SrCa2Y12Mg15 (P4/mmm) by ML-DFT-r2SCAN → compression modulus 39 GPa
La3W4O16Br (P-1), Br-on-O antisite by ML-DFT-HSE06 (remark: further charges may be stable) → (+1/0) CTL above the VBM 2.8 eV
monolayer MoSe2/TaS2 interface by ML-r²SCAN+rVV10 → unrelaxed W_sep 0.4 J/m²
monolayer ZrS3/Ti(0001) interface by ML-r²SCAN+rVV10 → unrelaxed W_sep 6.5 J/m²
Br-doped Al at 500 K by ML-DFT-r2SCAN → free energy change per solute atom on segregation from the bulk to grain boundaries -1.6 eV
glassy Si0.69La0.31O0.395N0.967 by ML-r²SCAN with HSE06's shift (remark: a learned potential made the glass; this method failed a lab check) → estimated Tauc-plot optical bandgap 4.0 eV
Ru(0001) on CdF2(110) (fluorite structure) by ML-r²SCAN+rVV10 with HSE06 band edges → n-SBH 0.7 eV
Be5Te3O2 (I-4m2), Li on Be's site, in the growth that favours it most by ML-r²SCAN with HSE06 band edges (remark: further charges may be stable) → defect formation energy with E_F halfway between the VBM and CBM -0.2 eV
ZnS (P63mc), interstitial H by an ML model of the study of a defect (r²SCAN, against HSE06's band edges) (remark: further charges may be stable) → ΔE_f of the defect at midgap under optimal growth conditions for its formation 2.2 eV
Ge1−xSnx (x = 0.09375)/InxGa1−xP (x = 0.875) heterostructure, coherently strained to (110)-oriented GaAs by ML-HSE06 + spin-orbit coupling (remark: this method failed a lab check) → valence band discontinuity ΔE_v (positive if higher in the first layer) 1.0 eV
K2Sn2Se3(210) surface (P2_13), from the bulk band edges by ML-DFT-HSE06 → ionization potential (IP) 4.4 eV
Zn2AlO2N (Cmc21), (100) surface, from the bulk band edges by ML-DFT-HSE06 → ionization potential (IP) 6.6 eV